In0.4375Al0.3125Ga0.25As/GaAsSb (Sb content 75%) heterojunction, pseudomorphic on In0.875Al0.125As(110)
functional: ML-HSE06+SOC
remark: this method failed a lab check
ΔEv (In0.4375Al0.3125Ga0.25As relative to GaAs0.25Sb0.75): -0.6 eV